Neither calculated nor measured, every value below is a machine-learned model's estimate of what the named method would find. Some random noise has been added.

If you need the total association energy (energy released when the vacancy and all dopants come together, all species neutral) for the dopant-decorated vacancy B3TeV in diamond cubic Si (Fd-3m), ML-DFT-HSE06 gives about 5.4 eV.
Turning to a complex of a substitutional vanadium impurity at the Si site and a substitutional In impurity at the Ge site in zinc-blende GeSi (ordered mixed crystal), the ML-DFT-HSE06 binding energy (neutral pair from neutral constituents, positive if bound) amounts to 0.9 eV.
If ML-DFT-HSE06 is used for the Mo_i defect attached to the S3V cluster in Si-I, the resulting capture energy (drop in energy on adding one neutral interstitial to the neutral cluster) is 1.56 eV.
Going by ML-DFT-HSE06, the trapping energy (energy released when the neutral cluster binds one more neutral interstitial) for hydrogen at an interstitial site bound to the vacancy-centred Sb4V cluster in silicon-I should be 1.1 eV.
ML-DFT-HSE06 predicts the E_bind (neutral pair from neutral constituents, energy released on pairing) for a Ti–Ti defect pair (Ti_Si–Ti_Si) in silicon to be 1.9 eV.
For a system consisting of a vacancy whose nearest neighbours include two Ga in diamond cubic Si (Fd-3m, No. 227) after capturing the palladium interstitial, the ML-DFT-HSE06 sequential binding energy (energy with which the preformed neutral cluster holds one further neutral interstitial) is about 3.35 eV.
We consider the Sc(i)–O(Ge) center in zinc blende Si0.5Ge0.5 (long-range-ordered alloy), for which the ML-DFT-HSE06 pairing energy for neutral defects (energy cost of separating the pair) is 2.55 eV.
We consider the vacancy-centred ZnV cluster in diamond cubic silicon with one molybdenum atom in an interstitial position attached, for which the ML-DFT-HSE06 interstitial binding energy (relative to the existing neutral cluster and a distant neutral interstitial, positive if bound) is 2.7 eV.
The ML-DFT-HSE06 value of the binding energy for neutral defects (isolated defects minus complex) for a gold–sodium defect pair (Au(Si)–Na(Si)) in zinc blende SiGe (ordered mixed crystal) is about 0.41 eV.
Density functional theory with ML-DFT-HSE06 puts the trapping energy (energy released when the neutral cluster binds one more neutral interstitial) for the ruthenium interstitial added to a vacancy whose nearest neighbours include four P in diamond-cubic germanium at about 3.9 eV.
The ML-DFT-HSE06 functional places the stepwise interstitial binding energy for the defect in α-germanium made by adding a single silver interstitial to a dopant-vacancy complex of composition PV (remark: all defects neutral) at 3.9 eV.
The pairing energy for neutral pair from neutral constituents (positive if bound) that ML-DFT-HSE06 assigns to an Ag–Ba defect pair (Ag_Si–Ba_Si) in silicon-I is 1.79 eV.
For Pt on Si's site next to Sr on Si's site in zinc-blende SiGe (F-43m, an ordered alloy), the ML-DFT-HSE06 E_bind (energy released on pairing) for neutral defects is 1.0 eV.
The ML-DFT-HSE06 functional places the binding energy (positive if they attract) (between neutral defects) for the Ru interstitial complexed with substitutional Sr in Ge at about 2.4 eV.
The predicted binding energy (positive if they attract) (between neutral defects) for a complex of vanadium incorporated on the Ge sublattice and Ni incorporated on the Ge sublattice in zinc blende Si0.5Ge0.5 (long-range-ordered alloy), using ML-DFT-HSE06, is 0.9 eV.
Estimated capture energy (drop in energy on adding one neutral interstitial to the neutral cluster) for a vacancy with four Sb on neighbouring lattice sites in diamond-cubic Ge (Fd-3m) with the Ta_i defect attached (ML-DFT-HSE06): 1.8 eV.
Density functional theory with ML-DFT-HSE06 puts the incremental interstitial binding energy for the Ru_i defect added to a single Te3V defect in α-germanium (remark: all defects neutral) at about 1.7 eV.
Property: binding energy (positive means attraction) for neutral pair from neutral constituents; system: Hf on Ge's site next to interstitial Mo in diamond-cubic Ge (Fd-3m); ML-DFT-HSE06 value: about 1.7 eV.
